A fitted model's guesses for real and hypothetical materials (not first-principles results).

crystal, space group, method, remark, result
crystalline Hf3VN4/a-HfO2 interface, -, ML-r2SCAN, a learned potential made the glass, work of separation W_sep without relaxation 2.47 J/m^2
GaSb/In0.75Al0.25As on InP(001), -, ML-HSE06 + SOC, this method failed a lab check, hole barrier from GaSb into In0.75Al0.25As 0.92 eV
Na6Dy4Zr6U3HgSe20, P4mm, ML-r2SCAN+rVV10, without LO-TO splitting, ω_max(Γ) 246 cm⁻¹
MoO3(100) [Pnma]/BaAgSb(0001) [P63/mmc] interface, -, ML-r2SCAN+rVV10, this method failed a lab check, work of separation W_sep 1.33 J/m^2
K(110) on YAlO3(001) (orthorhombic perovskite structure), -, ML-r2SCAN+rVV10 with HSE06 band edges, -, electron Schottky barrier 2.45 eV
Fm-3m Ag(110) on Cmcm InBr(110), -, ML-r2SCAN+rVV10 with HSE06 band edges, this method failed a lab check, electron Schottky barrier 0.63 eV
a-Ti0.61Ta0.32Ge0.07O2.16, -, ML-r2SCAN with HSE06's shift, a learned potential made the glass; this method failed a lab check, predicted Tauc optical gap 4.18 eV
AlAu4Cu2, "I4/mmm, #139", ML-r2SCAN, -, plasma frequency ω_p 6.77 eV
CrRh2S4(001) slab, "C2/m, #12", ML-r2SCAN, -, surface formation energy 0.73 J/m^2
AgBi4Na7Rb4, "P21/m, #11", ML-r2SCAN+rVV10, -, bulk modulus 15.9 GPa
Ag2KS4Ta(010) slab, "Ama2, #40", ML-r2SCAN+rVV10, -, ionisation energy 5.31 eV
BO9WY3, "P63, #173", ML-r2SCAN, -, bulk modulus 137 GPa